Surrogate-model predictions for real and hypothetical materials

According to ML-r²SCAN, from the Fermi surface, monoclinic La5SbTe4 (Pm) has an average plasma frequency of 3.52 eV.

According to ML-r²SCAN, tetragonal Zr2TiRh4Sb4 (I-42m) has a bulk modulus B of 136 GPa.

According to ML-r²SCAN+rVV10, monoclinic La4GaSe2S (P2/m) (remark: without LO-TO splitting) has an ω_max(Γ) of 224 cm⁻¹.

According to ML-r²SCAN with HSE06's shift, amorphous Al83P14Si3 oxide (remark: a learned potential made the glass; this method failed a lab check) has a predicted optical gap E_opt from Tauc extrapolation of 6.04 eV.

According to ML-r²SCAN, the tetragonal AlSi2AsO8 (1 1 0) surface (I-42d) has an ionization potential of 8.14 eV.

According to ML-r²SCAN+U, La2Cu2O5 (Pbam) has a formation enthalpy of -2.45 eV per atom.

At the ML-r²SCAN level, amorphous SiO2/HfO2 with a mixed-oxide dipole layer (75% Gd, 25% Tl) (remark: a learned potential made the glass; this method failed a lab check; the HfO2 is largely crystalline) shows a V_t shift of -0.635 V.

At the ML-r²SCAN level, the cubic PdPtAuIn (1 1 0) surface (F-43m) shows an electron work function of 4.85 eV.